Surrogate-model predictions

| Compound | Functional | Remark | Result |
|---|---|---|---|
| cubic Mo(111) with a hexagonal Nb5N6(0001) overlayer | ML-predicted r²SCAN+rVV10 | - | interface separation energy 3.02 J/m2 |
| cubic ZrC(100) with a cubic Mo(110) overlayer | ML-predicted r²SCAN+rVV10 | - | interface separation energy 3.51 J/m2 |
| orthorhombic BaZnF4(010) with a cubic Pt(100) overlayer | ML-predicted r²SCAN+rVV10 | this method failed a lab check: work of separation | interface separation energy 0.52 J/m2 |
| orthorhombic Ag3Sn(001) with a tetragonal HfSiS(001) overlayer | ML-predicted r²SCAN+rVV10 | - | interface separation energy 0.56 J/m2 |
| tetragonal Bi2O2Te(112) with a hexagonal PdTe(10-10) overlayer | ML-predicted r²SCAN+rVV10 | this method failed a lab check: work of separation | interface separation energy 0.45 J/m2 |
| cubic SrF2(111) with a tetragonal BaSe3(100) overlayer | ML-predicted r²SCAN+rVV10 | - | interface separation energy 0.4 J/m2 |
| cubic BaZrO3(110) with a cubic CoGa(110) overlayer | ML-predicted r²SCAN+rVV10 | this method failed a lab check: work of separation | interface separation energy 1.28 J/m2 |
| rhombohedral Ca2Pt3O8(0001) with a trigonal Ta2C(01-11) overlayer | ML-predicted r²SCAN+rVV10 | this method failed a lab check: work of separation | interface separation energy 4.09 J/m2 |
| monoclinic InTaO4(010) with a cubic LaRu2(111) overlayer | ML-predicted r²SCAN+rVV10 | this method failed a lab check: work of separation | interface separation energy 2.24 J/m2 |
| P-6m2 TaN(10-11) on R32 Ni3S2(01-12) | ML-predicted r²SCAN+rVV10 | - | interface separation energy 3.77 J/m2 |
| orthorhombic Sc2Se3(001) with a trigonal SnSe2(0001) overlayer | ML-predicted r²SCAN+rVV10 | - | interface separation energy 0.32 J/m2 |
| tetragonal BaHfN2(001) with a cubic LaPd3(110) overlayer | ML-predicted r²SCAN+rVV10 | this method failed a lab check: work of separation | interface separation energy 1.64 J/m2 |
| trigonal AgScSe2(10-12) with a hexagonal Lu(0001) overlayer | ML-predicted r²SCAN+rVV10 | this method failed a lab check: work of separation | interface separation energy 2.28 J/m2 |
| orthorhombic PdSi(011) with a monoclinic Pd7Se2(001) overlayer | ML-predicted r²SCAN+rVV10 | - | interface separation energy 2.9 J/m2 |
| Fm-3m Rb2O(111) on R-3m CsICl2(11-20) | ML-predicted r²SCAN+rVV10 | - | interface separation energy 0.6 J/m2 |
| Fd-3m SrPd2(110) on Pnma SrNbO3(101) | ML-predicted r²SCAN+rVV10 | - | interface separation energy 1.63 J/m2 |
| R-3m Sr2NI(0001) on P4/n SrBr2(110) | ML-predicted r²SCAN+rVV10 | - | interface separation energy 0.55 J/m2 |
| hexagonal LiO(10-12) with a cubic CuCl(110) overlayer | ML-predicted r²SCAN+rVV10 | - | interface separation energy 0.39 J/m2 |
| orthorhombic IrSi(101) with a monoclinic TiO(20-1) overlayer | ML-predicted r²SCAN+rVV10 | - | interface separation energy 2.72 J/m2 |
| rhombohedral SnSb2Te4(0001) with a cubic LaMg3(100) overlayer | ML-predicted r²SCAN+rVV10 | this method failed a lab check: work of separation | interface separation energy 1.92 J/m2 |
| cubic Ta(110) with a cubic Pd16S7(110) overlayer | ML-predicted r²SCAN+rVV10 | - | interface separation energy 4.47 J/m2 |
| P4mm BaTiO3(110) on P4/nmm PrOBr(001) | ML-predicted r²SCAN+rVV10 | - | interface separation energy 0.52 J/m2 |
| cubic HfC(100) with a cubic ThP(100) overlayer | ML-predicted r²SCAN+rVV10 | - | interface separation energy 1.32 J/m2 |
| P21212 Pd7Se4(110) on Pbcm TlF(001) | ML-predicted r²SCAN+rVV10 | this method failed a lab check: work of separation | interface separation energy 0.69 J/m2 |
| NiSi(210) covered by Ag(111) | ML-predicted r²SCAN+rVV10 | this method has passed no lab check, and failed one on pairs that react | work of interfacial separation per unit area 2.2 J/m2 |
| tetragonal V3B2(201) with a cubic Ta(110) overlayer | ML-predicted r²SCAN+rVV10 | - | interface separation energy 5.54 J/m2 |
| orthorhombic Ba2In2O5(100) with a cubic ScNiBi(100) overlayer | ML-predicted r²SCAN+rVV10 | - | interface separation energy 3.2 J/m2 |
| hexagonal MoN(11-20) with a cubic DyH2(110) overlayer | ML-predicted r²SCAN+rVV10 | - | interface separation energy 2.88 J/m2 |
| hexagonal FeSn(10-10) with a hexagonal Ti5Si3(10-10) overlayer | ML-predicted r²SCAN+rVV10 | - | interface separation energy 2.92 J/m2 |
| cubic CuI(110) with a cubic BeS(110) overlayer | ML-predicted r²SCAN+rVV10 | - | interface separation energy 0.19 J/m2 |
| monoclinic Ni3Sn4(100) with a cubic Ni(111) overlayer | ML-predicted r²SCAN+rVV10 | - | interface separation energy 3.04 J/m2 |
| hexagonal CaAgAs(10-10) with a TiSi2(010) (Fddd) overlayer | ML-predicted r²SCAN+rVV10 | this method failed a lab check: work of separation | interface separation energy 1.96 J/m2 |